Approximate values from a learned model for materials that may not exist (not calculations).

1. K2LaBiO4 (space group P2/m, #10): ML-r2SCANh formation energy -2.16 eV/atom